Machine-learning estimates for possibly hypothetical materials.

| formula | symmetry | system | method | remark | result |
|---|---|---|---|---|---|
| W2S | Pbcm | (001) surface | ML-RPBE | - | N adsorption energy (RPBE) 0.5 eV |
| BaMnO(BO3) | Pnma | - | ML-r2SCAN+U | without LO-TO splitting | top zone-centre optical mode 1307 1/cm |
| WSi₂(110) contact to monolayer SnSe₂ | - | - | ML-r2SCAN+rVV10 | - | rigid work of separation 2.6 J/m² |
| La₂ZnGa₇ intermetallic | P4̄m2, #115 | - | ML-DFT-r2SCAN | - | shear modulus μ 31 GPa |
| tantalum molybdenum silicide (TaMo₂Si₆) | C222, #21 | neutral vacant Mo site (VMo), Mo-rich regime | ML-DFT-r2SCAN | - | formation enthalpy 2.9 eV |
| La₀.₅₁Ca₀.₄₆Pd₀.₀₃ glass | - | - | ML-DFT-r2SCAN | a learned potential made the glass; the modulus is about 15% above a fully relaxed glass's | elastic modulus 22 GPa |
| NbSi2 on GaN(000-1) | - | - | ML-r2SCAN with HSE06 band edges | this method failed a lab check | Schottky barrier to the conduction band 0.1 eV |
| Ca2Ge | Pnma | neutral Ge vacancy, Ge-rich | ML-DFT-r2SCAN | - | formation enthalpy 3.2 eV |
| C₂₀H₂₈Br₂N₈ | P1, #1 | - | ML-DFT-HSE06 | - | formation energy per atom -0.1 eV atom⁻¹ |
| amorphous W57Ge37Al6 oxide | - | - | ML-DFT-r2SCAN | a learned potential made the glass | ε(0) 8 |
| La₅Zn₉In₂Au₅ intermetallic | P2₁/m, #11 | (001)-oriented surface | ML-DFT-r2SCAN | - | work function φ 3.7 eV |
| U(BH₄)₄ | Immm, #71 | temperature: 300 | ML-DFT-r2SCAN | - | average lattice thermal conductivity κ_L at 300 K without isotope scattering (Boltzmann transport equation, r2SCAN) 2.3 W/m·K |